Formula  Symmetry  Case  Theory  Surface formation energy [J/m^2]
ThTc2Cu10  Cmcm  (010) surface  ML-r²SCAN  1.69
tetragonal aluminium antimonide  P4/nmm, tetragonal  (001) surface plane  ML-r2SCAN+rVV10  0.22
orthorhombic zinc metagermanate  Pca21, orthorhombic  (100) surface plane  ML-r²SCAN  1.14
orthorhombic CuMg14CoO16  Pmmm, orthorhombic  (011) surface plane  ML-r2SCAN+U+rVV10  1.42